{"formula": "BaMg2Bi2(10-11) [P-3m1] contacted by Y2C(10-14) [R-3m], lattice match 4", "xc": "ML-r2SCAN+rVV10 with HSE06 band edges", "remark": "this method failed a lab check", "n-type Schottky barrier height [eV]": 0.13}
{"formula": "PbS(111) [Fm-3m] contacted by Ti2O(0001) [P-3m1]", "xc": "ML-r2SCAN+rVV10 with HSE06 band edges", "remark": "this method failed a lab check", "n-type Schottky barrier height [eV]": -0.32}
{"formula": "La2O3(0001) [P-3m1] contacted by Sc2C(0001) [P-3m1]", "xc": "ML-r2SCAN+rVV10 with HSE06 band edges", "remark": "this method failed a lab check", "n-type Schottky barrier height [eV]": 0.75}
{"formula": "SrSe(100) [Fm-3m] contacted by YSi(010) [Cmcm]", "xc": "ML-r2SCAN+rVV10 with HSE06 band edges", "remark": "this method failed a lab check", "n-type Schottky barrier height [eV]": 0.26}
{"formula": "BN(0001) [P6_3/mmc] contacted by TbHg(111) [Pm-3m]", "xc": "ML-r2SCAN+rVV10 with HSE06 band edges", "remark": "this method failed a lab check; 4f levels left out", "n-type Schottky barrier height [eV]": 0.90}
{"formula": "CsS(011) [Immm] contacted by NdPt2(110) [Fd-3m]", "xc": "ML-r2SCAN+rVV10 with HSE06 band edges", "remark": "this method failed a lab check; 4f levels left out", "n-type Schottky barrier height [eV]": 0.83}
{"formula": "Cs2PbCl6(111) [Fm-3m] contacted by Ni2Ge(101) [Pnma]", "xc": "ML-r2SCAN+rVV10 with HSE06 band edges", "remark": "this method failed a lab check", "n-type Schottky barrier height [eV]": -0.06}
{"formula": "WO3(001) [P4/nmm] contacted by ErSb(100) [Fm-3m]", "xc": "ML-r2SCAN+rVV10 with HSE06 band edges", "remark": "this method failed a lab check; 4f levels left out", "n-type Schottky barrier height [eV]": -0.66}
{"formula": "BeAl2O4(100) [Pnma] contacted by HfTe3(001) [P2_1/m]", "xc": "ML-r2SCAN+rVV10 with HSE06 band edges", "remark": "this method failed a lab check", "n-type Schottky barrier height [eV]": 5.58}
{"formula": "HfO2(11-1) [P2_1/c] contacted by NbAs(101) [I4_1md]", "xc": "ML-r2SCAN+rVV10 with HSE06 band edges", "remark": "this method failed a lab check", "n-type Schottky barrier height [eV]": 1.67}
{"formula": "Pm-3m SrHg(110) on P42/mnm MgF2(101)", "xc": "ML-r2SCAN+rVV10 with HSE06 band edges", "remark": "this method failed a lab check", "n-type Schottky barrier height [eV]": 2.09}
{"formula": "MgBr2(0001) [P-3m1] contacted by Pt2B(0001) [P6_3/mmc]", "xc": "ML-r2SCAN+rVV10 with HSE06 band edges", "remark": "this method failed a lab check", "n-type Schottky barrier height [eV]": 2.06}
{"formula": "TiS3(001) [P2_1/m] contacted by Au(111) [Fm-3m]", "xc": "ML-r2SCAN+rVV10 with HSE06 band edges", "remark": "this method failed a lab check", "n-type Schottky barrier height [eV]": 0.23}
{"formula": "SiC(110) [F-43m] contacted by Pd(111) [Fm-3m]", "xc": "ML-r2SCAN+rVV10 with HSE06 band edges", "remark": "this method failed a lab check", "n-type Schottky barrier height [eV]": 0.82}
{"formula": "BiOCl(001) [P4/nmm] contacted by MnGa(001) [P4/mmm]", "xc": "ML-r2SCAN+rVV10 with HSE06 band edges", "remark": "this method failed a lab check", "n-type Schottky barrier height [eV]": -0.43}
{"formula": "Pnma ZrPtGe(100) on Pnma Sb2Se3(100)", "xc": "ML-r2SCAN+rVV10 with HSE06 band edges", "remark": "this method failed a lab check", "n-type Schottky barrier height [eV]": 0.45}
{"formula": "GeO2(10-10) [P3_121] contacted by ZrRh3(111) [Pm-3m]", "xc": "ML-r2SCAN+rVV10 with HSE06 band edges", "remark": "this method failed a lab check", "n-type Schottky barrier height [eV]": 1.40}
{"formula": "Te2O5(100) [P2_1] contacted by MoB2(01-12) [R-3m]", "xc": "ML-r2SCAN+rVV10 with HSE06 band edges", "remark": "this method failed a lab check", "n-type Schottky barrier height [eV]": 0.85}
{"formula": "Li2O(111) [Fm-3m] contacted by C(0001) [P6_3/mmc]", "xc": "ML-r2SCAN+rVV10 with HSE06 band edges", "remark": "this method failed a lab check", "n-type Schottky barrier height [eV]": 5.40}
{"formula": "P63/mmc Ru(0001) on P3221 SiO2(10-10)", "xc": "ML-r2SCAN+rVV10 with HSE06 band edges", "remark": "this method failed a lab check", "n-type Schottky barrier height [eV]": 3.79}
{"formula": "GaP(111)B [F-43m] contacted by Mo2N(001) [I4_1/amd]", "xc": "ML-r2SCAN+rVV10 with HSE06 band edges", "remark": "this method failed a lab check", "n-type Schottky barrier height [eV]": 1.37}
{"formula": "SrHfO3(010) [Pnma] contacted by Ti3Al(10-10) [P6_3/mmc]", "xc": "ML-r2SCAN+rVV10 with HSE06 band edges", "remark": "this method failed a lab check", "n-type Schottky barrier height [eV]": 1.45}
{"formula": "RuSi(100) [P2_13] contacted by Sn(110) [I4_1/amd]", "xc": "ML-r2SCAN+rVV10 with HSE06 band edges", "remark": "this method failed a lab check", "n-type Schottky barrier height [eV]": 0.40}
{"formula": "Ta2O5(110) [C2/c] contacted by AuSn(0001) [P6_3/mmc]", "xc": "ML-r2SCAN+rVV10 with HSE06 band edges", "remark": "this method failed a lab check", "n-type Schottky barrier height [eV]": 1.43}
{"formula": "CaZn2P2(0001) [P-3m1] contacted by SrSn2As2(0001) [R-3m]", "xc": "ML-r2SCAN+rVV10 with HSE06 band edges", "remark": "this method failed a lab check", "n-type Schottky barrier height [eV]": 1.01}
{"formula": "Fm-3m Ir(111) on P-43m Cu3TaS4(110)", "xc": "ML-r2SCAN+rVV10 with HSE06 band edges", "remark": "this method failed a lab check", "n-type Schottky barrier height [eV]": 1.45}
{"formula": "KBr(100) [Fm-3m] contacted by Ag(100) [Fm-3m]", "xc": "ML-r2SCAN+rVV10 with HSE06 band edges", "remark": "this method failed a lab check", "n-type Schottky barrier height [eV]": 2.08}
{"formula": "Pm-3m FeRh(110) on Fm-3m HfO2(111)", "xc": "ML-r2SCAN+rVV10 with HSE06 band edges", "remark": "this method failed a lab check", "n-type Schottky barrier height [eV]": 2.01}
{"formula": "As2O5(100) [P2_12_12_1] contacted by Ni(100) [Fm-3m]", "xc": "ML-r2SCAN+rVV10 with HSE06 band edges", "remark": "this method failed a lab check", "n-type Schottky barrier height [eV]": 0.13}
{"formula": "Fm-3m Cu(110) on I-42d ZnSiAs2(100)", "xc": "ML-r2SCAN+rVV10 with HSE06 band edges", "remark": "this method failed a lab check", "n-type Schottky barrier height [eV]": 1.20}
{"formula": "KMgF3(100) [Pm-3m] contacted by CaAg(010) [Cmcm]", "xc": "ML-r2SCAN+rVV10 with HSE06 band edges", "remark": "this method failed a lab check", "n-type Schottky barrier height [eV]": 1.71}
{"formula": "LaGaO3(110) [Pnma] contacted by Li(100) [Im-3m], lattice match 3", "xc": "ML-r2SCAN+rVV10 with HSE06 band edges", "remark": "this method failed a lab check", "n-type Schottky barrier height [eV]": 1.20}